# Estimates from a network trained on simulations for known or invented materials

ML-r2SCAN+U and HSE06 run on monoclinic Mo₅Nb₃Mn₃Ba₁₂O₃₆ (C2, no. 5) finished: electronic zero-frequency reflectivity R(0) = 0.153
ML-r2SCAN+rVV10 run on tetragonal HfBa₁₃As₄Se₉(1 1 0) slab (P4₂nm, no. 102) finished: predicted electronic band gap of the surface = 0.97 eV
ML-r2SCAN+rVV10 run on Pt9O4Br10 (P4/n) finished: mh* (∥ c) = 2.27 m_0
ML-r2SCAN+rVV10 shifted to the HSE06 gap run on trigonal Zn₉Si₃SeS₂O₁₂ (P3, no. 143) finished: ordinary refractive index at 589 nm = 1.96
ML-r²SCAN run on trigonal CoYTeO₆(0001) slab (P312, no. 149) finished: predicted electronic band gap of the surface = 2.13 eV
ML-r²SCAN run on cubic ScCuNiHf₂ (F-43m, no. 216) finished: ε″ (interband, 5 eV) = 8.7
ML-HSE06 run on triclinic Lu₂O₅P(0 0 1) slab (P-1, no. 2), from the bulk band edges finished: CBM depth below vacuum = 0.88 eV
ML-r2SCAN+SOC run on monoclinic Ge₃Te₂O (C2/m, no. 12) finished: CB spin splitting = 0.0 meV
ML-r2SCAN+rVV10 and r2SCAN run on rhombohedral ordered As₂Te₁.₅S₁.₅ (R3m, no. 160) finished: longitudinal g_max = 70 mV m/N
ML-r2SCAN+rVV10 run on non-crystalline Si₀.₉B₀.₁OxNy (N/(N+O) = 0.3) (remark: a learned potential made the glass) finished: cation coordination number (mean) = 3.86
ML-r²SCAN run on tetragonal Ba₄LiSi₄N₈F (P4nc, no. 104) finished: hole Fröhlich coupling constant = 3.05
ML-r²SCAN run on orthorhombic RbMg₂SbS₄ (P2₁2₁2₁, no. 19) finished: transverse contraction ratio = 0.270
ML-r2SCAN+rVV10 run on cubic YPt₃ (111) on top of ferroelectric orthorhombic ZrO₂ (210) finished: interface dipole (ID) = 0.26 eV
ML-r2SCANh run on orthorhombic PdK₂P (Cmcm, no. 63) finished: predicted minimum vertical gap between the valence and conduction bands = 0.90 eV
ML-r2SCAN with HSE06 band edges run on monoclinic Ho₃LiSi₂O₈F₂ (C2/c, no. 15), F-on-O antisite (F(O)), under the most favorable growth conditions for the defect (remark: further charges may be stable) finished: formation energy E_f of the defect with charge -1 for a Fermi level at the top of the valence band = 7.82 eV
ML-r²SCAN run on orthorhombic ordered SrSn₁.₅Ge₀.₅ (Pmma, no. 51) finished: best-axis ρλ = 20.8 ×10⁻¹⁶ Ω m²